Estimates for ideal, clean interfaces

Crystal & Method & Remark & Result \\
\hline
film of cubic indium monotelluride (110) on tetragonal Si$_{3}$Ge(112) [diamond structure (110)] & ML-r2SCAN+rVV10 & this method failed a lab check: work of separation & work of separation (WoS) 1.39 J m-2 \\
Au(001) on AlN(10−10) (wurtzite structure) & ML-r2SCAN+rVV10 & this method failed its lab check & interfacial cleavage energy 1.87 J m-2 \\
film of tetragonal pentavanadium trisilicide (100) on tetragonal iridium oxide (110) & ML-r2SCAN+rVV10 & - & work of separation (WoS) 5.32 J m-2 \\
P63/mmc InSe(0001) on Ibam Ba2ZnSb2(110) & ML-r2SCAN+rVV10 & - & work of separation (WoS) 0.35 J m-2 \\
film of tantalum nitride (11$\bar{2}$0) (P$\bar{6}$m2) on cubic lithium(110) & ML-r2SCAN+rVV10 & - & work of separation (WoS) 2.55 J m-2 \\
film of hexagonal niobium gallium carbide (0001) on orthorhombic tungsten ditelluride (001) & ML-r2SCAN+rVV10 & - & work of separation (WoS) 1.88 J m-2 \\
aluminum(111) deposited on silica(111) (α-cristobalite type) & ML-r2SCAN+rVV10 & this method failed a lab check: a work of adhesion's change between two substrates & interfacial cleavage energy 0.82 J m-2 \\
film of cubic TiTc(110) on hexagonal iron monostannide (20$\bar{2}$1) & ML-r2SCAN+rVV10 & - & work of separation (WoS) 3.67 J m-2 \\
Ima2 Ca2Al2O5(010) on Ima2 Ca2Ga2O5(010) & ML-r2SCAN+rVV10 & - & work of separation (WoS) 3.29 J m-2 \\
film of cubic xenon(110) on rhombohedral RbLuO$_{2}$(0001) & ML-r2SCAN+rVV10 & - & work of separation (WoS) 0.16 J m-2 \\
film of rhombohedral RbTmO$_{2}$(0001) on orthorhombic Li$_{2}$PdO$_{2}$(011) & ML-r2SCAN+rVV10 & - & work of separation (WoS) 0.37 J m-2 \\
film of hexagonal ThNi$_{2}$(10$\bar{1}$0) on orthorhombic La$_{3}$TaO$_{7}$(100) & ML-r2SCAN+rVV10 & this method failed a lab check: work of separation & work of separation (WoS) 1.52 J m-2 \\
film of tetragonal tantalum tetratelluride (100) on cubic chromium(100) & ML-r2SCAN+rVV10 & - & work of separation (WoS) 1.72 J m-2 \\
film of cubic calcium(111) on tetragonal magnesium silicon arsenide (110) & ML-r2SCAN+rVV10 & this method failed a lab check: work of separation & work of separation (WoS) 1.76 J m-2 \\
Pm-3m NdZn(110) on Cmc21 Si2N2O(110) & ML-r2SCAN+rVV10 & this method failed a lab check: work of separation & work of separation (WoS) 2.25 J m-2 \\
film of hexagonal cobalt(10$\bar{1}$1) on orthorhombic Te$_{2}$SO$_{7}$(110) & ML-r2SCAN+rVV10 & this method failed a lab check: work of separation & work of separation (WoS) 1.57 J m-2 \\
film of hexagonal molybdenum monocarbide (11$\bar{2}$0) on gallium selenide (0001) (P$\bar{6}$m2) & ML-r2SCAN+rVV10 & this method failed a lab check: work of separation & work of separation (WoS) 0.72 J m-2 \\
C2/m Pt3Si(110) on P4mm BaTiO3(100) & ML-r2SCAN+rVV10 & this method failed a lab check: work of separation & work of separation (WoS) 1.59 J m-2 \\
film of cubic ruthenium diselenide (100) on cubic magnesium aluminate (100) & ML-r2SCAN+rVV10 & - & work of separation (WoS) 1.5 J m-2 \\
film of cubic YZn(100) on hexagonal ruthenium(10$\bar{1}$1) & ML-r2SCAN+rVV10 & - & work of separation (WoS) 4.02 J m-2 \\
I41/amd ScPO4(110) on Pnma LaBO3(011) & ML-r2SCAN+rVV10 & - & work of separation (WoS) 0.57 J m-2 \\
film of cubic iridium(100) on hexagonal thulium(10$\bar{1}$0) & ML-r2SCAN+rVV10 & - & work of separation (WoS) 5.42 J m-2 \\
film of rhombohedral PdCoO$_{2}$(0001) on tetragonal tellurium dioxide (110) & ML-r2SCAN+rVV10 & this method failed a lab check: work of separation & work of separation (WoS) 2.02 J m-2 \\
sodium(110) deposited on Y-ended aluminium diboride-structured yttrium diboride (0001) & ML-r2SCAN+rVV10 & this method has passed no lab check, and failed one on pairs that react & interfacial cleavage energy 0.93 J m-2 \\